The following values are all machine-learning estimates of the named functional's results, rather than calculations or measurements. Some random noise has been added.

Density functional theory with ML-DFT-HSE06 puts the total cluster binding energy for the vacancy-centred PMg3V cluster in germanium (remark: all defects neutral) at 4.37 eV.
System: the Al3TeV complex in Si (remark: all defects neutral); functional: ML-DFT-HSE06; overall binding energy: about 6.18 eV.
Using ML-DFT-HSE06, we find that the E$_{bind}$ for neutral defects (isolated defects minus complex) for F on Ge's site next to Sb on Ge's site in diamond-cubic Ge (Fd-3m) is 1.2 eV.
In ML-DFT-HSE06, the complex binding energy (neutral pair from neutral constituents, energy cost of separating the pair) associated with a pair made of interstitial N and Ni at a substitutional site in silicon-I is 1.4 eV.
For reference, the ML-DFT-HSE06 E_bind for neutral pair from neutral constituents (positive means attraction) for Ni on Ge's site next to Ta on Ge's site in zinc-blende SiGe (F-43m, an ordered alloy) is about 1.65 eV.
The table lists the ML-DFT-HSE06 binding energy for neutral defects (positive means attraction) for the nitrogen–tungsten complex (N_{Si}–W_{i}) in Si (elemental silicon) as 2.06 eV.
Density functional theory with ML-DFT-HSE06 puts the incremental interstitial binding energy for nitrogen at an interstitial site bound to a complex of one vacancy and one N on adjoining lattice sites in diamond cubic Si (Fd-3m) (remark: all defects neutral) at 4.26 eV.
What does ML-DFT-HSE06 give for the binding energy (positive if they attract) (between neutral defects) of the (Br_Ge + H_i) complex in diamond-cubic Ge? 1.7 eV.
According to ML-DFT-HSE06, the complex binding energy (neutral pair from neutral constituents, positive means attraction) for the cobalt–fluorine complex (Co_Si–Fᵢ) in zinc-blende Si₀.₅Ge₀.₅ (F4̄3m, cubic, chemically ordered alloy) equals about 1.1 eV.
With ML-DFT-HSE06, the binding energy E_b for neutral pair from neutral constituents (isolated defects minus complex) for the palladium-zinc pair (Pd_i–Zn_i) in diamond-cubic germanium is 1.07 eV.
The ML-DFT-HSE06 binding energy Eb (neutral pair from neutral constituents, > 0 is attractive) for a pair made of gold at an interstitial site and zirconium on a lattice site in diamond cubic silicon is 2.58 eV.
The short answer is that the ML-DFT-HSE06 total binding energy (fully separated minus clustered, neutral charge states throughout) for a vacant site bordered by three Se and one N in substitutional positions in diamond cubic silicon (#227) is 10.68 eV.
ML-DFT-HSE06 predicts the complex binding energy (positive means attraction) for neutral defects for the In–Na complex (In_Si–Na_Ge) in zinc-blende Si0.5Ge0.5 (F-43m, ordered arrangement of the alloy atoms) to be 0.8 eV.
For reference, the ML-DFT-HSE06 neutral-interstitial binding energy for an extra sodium atom between lattice sites bound to the vacancy-dopant cluster MgV in diamond cubic Si (Fd-3m) is about 2.1 eV.
With ML-DFT-HSE06, the interstitial trapping energy (energy before capture minus energy after, neutral charge states throughout) for diamond-cubic germanium containing a single chlorine interstitial attached to a dopant-vacancy complex of composition Zn3V is about 4.7 eV.
For the vacancy-tantalum pair (V_Si–Taᵢ) in Si (elemental silicon), the association energy for neutral pair from neutral constituents (energy released on pairing) at the ML-DFT-HSE06 level of theory is 2.6 eV.
According to ML-DFT-HSE06, the complex binding energy (neutral defects, energy cost of separating the pair) for Br on Ge's site next to C on Ge's site in zinc-blende SiGe (F-43m, an ordered alloy) equals 0.6 eV.
Checked the ML-DFT-HSE06 interstitial trapping energy for the vacancy-dopant cluster Ge4V in diamond cubic silicon after capturing the Co_i defect (remark: all defects neutral) and got 3.3 eV.
